Surrogate-model predictions

| Crystal | Theory | Remark | Work of separation [J/m²] |
|---|---|---|---|
| P63/mmc Ti2GaC(0001) on Cmc21 K2Se3(010) | surrogate r²SCAN+rVV10 | this method failed a lab check: work of separation | 3.55 |
| YPd3(110) on a Bi2Al4O9(100) substrate | surrogate r²SCAN+rVV10 | this method failed a lab check: work of separation | 2.44 |
| Os(0001) on C-ended Ti3AlC(111) (antiperovskite structure) | surrogate r²SCAN+rVV10 | this method has passed no lab check, and failed one on pairs that react | 5.76 |
| Na(110) on PtCoO2(01−12) (delafossite structure) | surrogate r²SCAN+rVV10 | this method has passed no lab check, and failed one on pairs that react | 1.54 |
| Cu2SiS3(010) on a SiC(110) [F-43m] substrate | surrogate r²SCAN+rVV10 | - | 1.73 |
| cubic TaN(100) on a LiGa(100) substrate | surrogate r²SCAN+rVV10 | - | 1.63 |
| Nb3Ge(111) on a DyH2(111) substrate | surrogate r²SCAN+rVV10 | - | 2.42 |
| Cmcm NbB(010) on Pm-3m RuAl(100) | surrogate r²SCAN+rVV10 | - | 5.55 |
| Hf3Ge(100) on a GaAs(100) substrate | surrogate r²SCAN+rVV10 | this method failed a lab check: work of separation | 3.1 |
| Pt2Si3(0001) on a Zr5Al3C(10-11) substrate | surrogate r²SCAN+rVV10 | - | 3.46 |
| Zr(0001) on Pt-ended PtCoO2(0001) (delafossite structure) | surrogate r²SCAN+rVV10 | this method has passed no lab check, and failed one on pairs that react | 6.91 |
| Lu(0001) on a ferroelectric orthorhombic HfO2(100) substrate | surrogate r²SCAN+rVV10 | this method failed a lab check: work of separation | 2.34 |